Surrogate-model predictions

Within ML-HSE06, a Be interstitial paired with a Cu interstitial in monoclinic HfO2 (#14) is found to have a binding energy (positive if they attract) (Be_i(0) + Cu_i(+1) → Be_i–Cu_i(+1)) of 0.6 eV.